Estimated by a model fitted to DFT

With ML-estimated hybrid DFT (HSE06), we obtain for the complex formed by a native oxygen interstitial and carbon on the oxygen site in wurtzite zinc oxide (remark: shallow levels aren't counted) a (1−/0) thermodynamic transition level below the conduction band edge of 0.24 eV.
With ML-predicted hybrid DFT (HSE06), we obtain for interstitial K next to interstitial Si in zinc-blende SiGe (F-43m) (an ordered alloy) (remark: shallow levels aren't counted) a (0/1+) thermodynamic transition level below the conduction band edge of 0.09 eV.